Estimated by a model fitted to DFT

When Zr$_{5}$Te$_{4}$(110) covered by nickel(100) is calculated with ML-predicted r2SCAN+rVV10, the work of interfacial separation is 2.29 J/m2. We ran ML-predicted r2SCAN+rVV10 on t-ZrO$_{2}$(101) covered by beryllium selenide (111)A and found that its work of interfacial separation is 1.79 J/m2.